Calculated results with some random noise added

[approximate HSE06] cubic diamond (C), complex of a Be substitutional and a Be substitutional (Be_C–Be_C): E_c − ε(-/2-) = 3.16 eV